These calculated values have been blurred a little, so none is exact.

Turning to the ZnTe–Hg₀.₀₆₂₅Cd₀.₉₃₇₅Se₀.₈₇₅Te₀.₁₂₅ heterointerface, (001) orientation, at the in-plane lattice constant of ZnTe, the approximate HSE06+SOC VBO (ZnTe − Hg₀.₀₆₂₅Cd₀.₉₃₇₅Se₀.₈₇₅Te₀.₁₂₅) amounts to 0.4 eV.
For the CBO (WSeTe − MoSSe) of a WSeTe/MoSSe heterobilayer, approximate r2SCAN+rVV10 with HSE06 band edges yields 0.3 eV.
Next is a phosphorus-on-nitrogen substitution next to a beryllium-on-gallium substitution (P(N)–Be(Ga)) in GaN (gallium(III) nitride) (remark: Be_Ga–P_N can rearrange into a lower defect), where approximate HSE puts the metastable (+4/+3) level's depth below the conduction band minimum at 3.62 eV.
With approximate r2SCAN (Ansatz, on VASP's structure), the dopant segregation energy referenced to the bulk for C substituting for Ge in the film of an amorphous Ti₀.₅₀(Si,Ge)0.50 contact on Si₀.₅Ge₀.₅ (site 1, 5 Ti and 1 Ge neighbors, sample 13) is about -0.8 eV.
